Properties predicted by machine learning (not simulated directly):

## Sr7Y6SeF30 (R-3)
ML-DFT-r2SCAN results
electron effective mass m*: 11.9 m0

## Cu$_{2}$YGa$_{3}$O$_{8}$ (Fdd2, orthorhombic)
ML-DFT-r2SCAN results
electron effective mass m*: 7.2 m0